Estimated by a model fitted to DFT

## hexagonal V2AlC(0001) on top of anti-ThCr2Si2-type Gd2BiO2(101)
ML-estimated r2SCAN+rVV10 results
W_sep: 2.7 J m-2

## rock-salt LaBi(100) on top of zinc-blende ZnTe(110)
ML-estimated r2SCAN+rVV10 results
remark: this method failed a lab check: work of separation
W_sep: 0.46 J m-2

## monoclinic Ga2O3(100) on top of orthorhombic BaZnOS(010)
ML-estimated r2SCAN+rVV10 results
W_sep: 0.41 J m-2

## cubic CdTe(110) on top of orthorhombic Bi2S3(100)
ML-estimated r2SCAN+rVV10 results
W_sep: 0.24 J m-2

## Zr(0001) on HfSi(111) (FeB structure)
ML-estimated r2SCAN+rVV10 results
remark: this method has passed no lab check, and failed one on pairs that react
W_sep: 3.56 J m-2

## orthorhombic PtSi(100) on top of hexagonal Ti2AlC(0001)
ML-estimated r2SCAN+rVV10 results
W_sep: 4.44 J m-2

## Be(0001)/W2B(101) interface
ML-estimated r2SCAN+rVV10 results
remark: this method has passed no lab check, and failed one on pairs that react
W_sep: 4.57 J m-2

## hexagonal CdSe(10-10) on top of tetragonal Bi2O2Se(101)
ML-estimated r2SCAN+rVV10 results
W_sep: 0.46 J m-2

## orthorhombic ZnSiN2(010) on top of monoclinic ZrS3(001)
ML-estimated r2SCAN+rVV10 results
W_sep: 0.37 J m-2

## fcc Pt(110) on top of tetragonal SnO2(110)
ML-estimated r2SCAN+rVV10 results
remark: this method failed a lab check: work of separation
W_sep: 1.66 J m-2

## trigonal TiSe2(0001) on top of tetragonal NbP(101)
ML-estimated r2SCAN+rVV10 results
W_sep: 0.89 J m-2

## L12 NbRh3(110) on top of bcc Ta(100)
ML-estimated r2SCAN+rVV10 results
W_sep: 5.4 J m-2